Machine-learning estimates, not calculations

{"formula": "KMgH3(110) [Pm-3m] on top of ZnGeAs2(110) [I-42d]", "xc": "ML-estimated r²SCAN+rVV10", "W_sep [J m-2]": 1.08}
{"formula": "Ti3AlC(110) [Pm-3m] on top of VB2(10-11) [P6/mmm]", "xc": "ML-estimated r²SCAN+rVV10", "W_sep [J m-2]": 4.56}
{"formula": "SrMg(100) [Pm-3m] on top of NbAs(101) [I4_1md]", "xc": "ML-estimated r²SCAN+rVV10", "W_sep [J m-2]": 2.4}
{"formula": "C(110) (diamond structure)–Zn(0001) interface", "xc": "ML-estimated r²SCAN+rVV10", "remark": "this method failed its lab check", "W_sep [J m-2]": 2.5}
{"formula": "MoB(112) (α-MoB type)–Ag(001) interface", "xc": "ML-estimated r²SCAN+rVV10", "remark": "this method has passed no lab check, and failed one on pairs that react", "W_sep [J m-2]": 2.32}
{"formula": "Fe(110) [Im-3m] on top of AuSn4(001) [Ccce]", "xc": "ML-estimated r²SCAN+rVV10", "W_sep [J m-2]": 2.56}
{"formula": "I-4 Ni3P(110) on R-3m RbNdO2(0001)", "xc": "ML-estimated r²SCAN+rVV10", "remark": "this method failed a lab check: work of separation", "W_sep [J m-2]": 0.56}
{"formula": "TiAl(101) [P4/mmm] on top of WSe2(0001) [P6_3/mmc]", "xc": "ML-estimated r²SCAN+rVV10", "remark": "this method failed a lab check: work of separation", "W_sep [J m-2]": 0.84}
{"formula": "HfRu(100) [Pm-3m] on top of NbP(001) [I4_1md]", "xc": "ML-estimated r²SCAN+rVV10", "W_sep [J m-2]": 5.88}
{"formula": "KMgH3(110) [Pm-3m] on top of YSF(10-10) [P6_3/mmc]", "xc": "ML-estimated r²SCAN+rVV10", "W_sep [J m-2]": 0.69}
{"formula": "K2HgO2(001) [I4/mmm] on top of Si(111) [Fd-3m]", "xc": "ML-estimated r²SCAN+rVV10", "W_sep [J m-2]": 0.44}
{"formula": "HfSi(210) [Pnma] on top of SiO2(001) [P4_32_12]", "xc": "ML-estimated r²SCAN+rVV10", "remark": "this method failed a lab check: work of separation", "W_sep [J m-2]": 2.29}
{"formula": "Sc-terminated ScB2(11−21) (aluminium diboride type)–Pd(111) interface", "xc": "ML-estimated r²SCAN+rVV10", "remark": "this method has passed no lab check, and failed one on pairs that react", "W_sep [J m-2]": 3.53}
{"formula": "Fm-3m PaAs(100) on P63/mmc MgMoN2(10-12)", "xc": "ML-estimated r²SCAN+rVV10", "remark": "this method failed a lab check: work of separation", "W_sep [J m-2]": 2.18}
{"formula": "Cu2SnTe3(010) [Imm2] on top of Th2N2Te(103) [I4/mmm]", "xc": "ML-estimated r²SCAN+rVV10", "remark": "this method failed a lab check: work of separation", "W_sep [J m-2]": 0.72}
{"formula": "NbIr(101) [P4/mmm] on top of SiO2(101) [I-42d]", "xc": "ML-estimated r²SCAN+rVV10", "remark": "this method failed a lab check: work of separation", "W_sep [J m-2]": 2.77}
{"formula": "Pnma TiSi(210) on Pnma NiSi(011)", "xc": "ML-estimated r²SCAN+rVV10", "W_sep [J m-2]": 2.87}
{"formula": "PdGa(110) [P2_13] on top of SiO2(10-11) [P3_221]", "xc": "ML-estimated r²SCAN+rVV10", "remark": "this method failed a lab check: work of separation", "W_sep [J m-2]": 1.71}
{"formula": "Cu2MgSiSe4(010) [Pmn2_1] on top of La2O3(0001) [P-3m1]", "xc": "ML-estimated r²SCAN+rVV10", "W_sep [J m-2]": 0.73}
{"formula": "NbRh3(111) [Pm-3m] on top of YB12(111) [Fm-3m]", "xc": "ML-estimated r²SCAN+rVV10", "W_sep [J m-2]": 5.99}
{"formula": "P63/mcm Zr5Si3(0001) on P4/mmm CoPt(101)", "xc": "ML-estimated r²SCAN+rVV10", "W_sep [J m-2]": 3.83}
{"formula": "Cmcm InI(010) on I-4 ZnGa2S4(100)", "xc": "ML-estimated r²SCAN+rVV10", "W_sep [J m-2]": 0.23}
{"formula": "P4/mmm NbRu(110) on F-43m TiCoSb(110)", "xc": "ML-estimated r²SCAN+rVV10", "remark": "this method failed a lab check: work of separation", "W_sep [J m-2]": 3.92}
{"formula": "Cu2ZnGeSe4(001) [I-42m] on top of InGa3N4(010) [Cm] [wurtzite (11-20)]", "xc": "ML-estimated r²SCAN+rVV10", "W_sep [J m-2]": 1.14}
{"formula": "Ti3AlC(111) [Pm-3m] on top of K2O(111) [Fm-3m]", "xc": "ML-estimated r²SCAN+rVV10", "remark": "this method failed a lab check: work of separation", "W_sep [J m-2]": 0.68}
{"formula": "P-3m1 TiSe2(0001) on P4/mcc TaTe4(110)", "xc": "ML-estimated r²SCAN+rVV10", "W_sep [J m-2]": 0.24}
{"formula": "YGe(001) [Cmcm] on top of ZnCr2O4(100) [Fd-3m]", "xc": "ML-estimated r²SCAN+rVV10", "remark": "this method failed a lab check: work of separation", "W_sep [J m-2]": 2.47}
{"formula": "YB2(10-11) [P6/mmm] on top of YPtSb(110) [F-43m]", "xc": "ML-estimated r²SCAN+rVV10", "remark": "this method failed a lab check: work of separation", "W_sep [J m-2]": 1.97}
{"formula": "Cu3Ge(100) [Pmmn] on top of AuZn(111) [Pm-3m]", "xc": "ML-estimated r²SCAN+rVV10", "W_sep [J m-2]": 2.12}
{"formula": "In2O3(110) (bixbyite structure)–Li(110) interface", "xc": "ML-estimated r²SCAN+rVV10", "remark": "this method failed a lab check: a work of adhesion's change between two substrates", "W_sep [J m-2]": 2.66}
{"formula": "Mg3Sb2(10-11) [P-3m1] on top of KCl(100) [Fm-3m]", "xc": "ML-estimated r²SCAN+rVV10", "W_sep [J m-2]": 0.4}
{"formula": "W(110) [Im-3m] on top of Sb2Te3(0001) [R-3m]", "xc": "ML-estimated r²SCAN+rVV10", "remark": "this method failed a lab check: work of separation", "W_sep [J m-2]": 1.81}